# Machine-learning estimates

We ran ML-r²SCAN+rVV10 on InIrBr6 (C2) and found that its effective hole mass is 1.92 mₑ.
We ran ML-r²SCAN on amorphous SiO2/HfO2 with an oxide layer of 75% Al and 25% Ba (remark: a learned potential made the glass; this method failed a lab check; the HfO2 is largely crystalline) and found that its threshold-voltage change (ΔV_TH) is -0.402 V.
When CuZn4Al (Fmmm) is calculated with ML-r²SCAN, the bulk modulus K is 99 GPa.
We ran ML-r²SCAN on amorphous Al42Si38Mg20 oxide (remark: a learned potential made the glass) and found that its predicted bandgap energy with band tails included is 4.27 eV.
We ran ML-r²SCAN+rVV10 on Fm-3m RbCl(110) on Fm-3m CaF2(111) (remark: this method failed a lab check) and found that its interfacial work of separation is 0.26 J m-2.
We ran ML-r²SCAN+rVV10 on hexagonal AlN(11-20) covered by orthorhombic CaTi2O4(001) (remark: this method failed a lab check) and found that its interfacial work of separation is 2.07 J m-2.
We ran ML-r²SCAN on ScCr3 (P4/mmm) and found that its predicted energy gap is 0.00 eV.
When an YIn/Ga2AsP(110) stack is calculated with ML-r²SCAN, the interfacial energy σ is -0.87 J m-2.
When a cubic MgAu(110)/orthorhombic Sb2S3(101) stack, fit 2 is calculated with ML-r²SCAN+rVV10 with HSE06 band edges (remark: this method failed a lab check), the barrier height Φ_Bn is 0.46 eV.
When ordered CoSb1.5As0.5 (P21) is calculated with ML-r²SCAN+rVV10, the predicted energy gap is 0.00 eV.
We ran an ML model of a dielectric-dependent hybrid+SOC on a PbTiO3/BiScO3 heterostructure (substrate: NdGaO3(001)) (remark: this method failed a lab check) and found that its valence-band edge of the first layer above that of the second layer is 0.18 eV.
We ran an ML model of a dielectric-dependent hybrid+SOC on a β-AlIn0.5Ga0.5O3/β-Al1.25In0.25Ga0.5O3 heterostructure (substrate: β-Al1.25In0.25Ga0.5O3(001)) (remark: this method failed a lab check) and found that its valence-band edge of the first layer above that of the second layer is 0.29 eV.